All values below are estimates from a machine-learned model of what the named method would give, not calculations or measurements. Some random noise has been added.

Applied to S at an interstitial site located at the Si (110)/LaGe (relaxed from COD 7222537) boundary (remark: an idealized interface), ML-estimated DFT-r2SCAN gives the segregation energy (energy change on moving the dopant from inside the semiconductor to its most stable interface site) as about -3.11 eV.
The ML-estimated DFT-r2SCAN number for the segregation energy (negative when the best interface site is more stable than a site inside the semiconductor) of an extra O atom between lattice sites at an interface site in the Cr/Ge (111) stack (remark: an idealized interface) is about -1.3 eV.
For Al on a host lattice site at the interface of Si (111) with an overlayer of Yb3Ge5 (AlB2 type with ordered vacancies) (remark: an idealized interface), we find the ML-estimated DFT-r2SCAN dopant segregation energy (best interface site relative to the semiconductor interior, negative if the interface is preferred) to be -1.4 eV.
Method: ML-estimated DFT-r2SCAN; property: segregation energy; structure: interstitial Zr at the interface between PtAl2 and Ge (001) (remark: an idealized interface); value: -2.9 eV.
Note on In at a site normally held by Si at the interface of PdSi on Si (110) (remark: an idealized interface): interfacial segregation energy with ML-estimated DFT-r2SCAN is about -1.4 eV.
Question: For one W atom in an interstitial position in the interfacial region of EuSi2/Si (110) (remark: an idealized interface), what is the dopant segregation energy (positive if the dopant prefers the semiconductor interior to every interface site) in ML-estimated DFT-r2SCAN? Answer: about -2.83 eV.
Density functional theory with ML-estimated DFT-r2SCAN puts the segregation energy (energy change on moving the dopant from inside the semiconductor to its most stable interface site) for an extra Ni atom between lattice sites at the junction of Ti3Ga and Si (111) (remark: an idealized interface) at about -1.5 eV.
The value we adopt for the ML-estimated DFT-r2SCAN solute segregation energy (energy with the dopant at its preferred interface site less that with it in the semiconductor) of a single H interstitial at the buried interface of LaSi-covered Ge (110) (remark: an idealized interface) is -1.18 eV.
In the case of an interface between Ta and Ge (111) containing substitutional B (remark: an idealized interface), the interface segregation energy from ML-estimated DFT-r2SCAN is -1.2 eV.
Checked the ML-estimated DFT-r2SCAN dopant segregation energy for an extra Zn atom between lattice sites in the interfacial region of EuSi2/Si (001) (remark: an idealized interface) and got about -1.9 eV.
With ML-estimated DFT-r2SCAN, the segregation energy per atom (most stable interface position minus a position inside the semiconductor) for substitutional As on the Si site at the plane of contact between NbPt2 and Si (111) (remark: an idealized interface) is -1.1 eV.
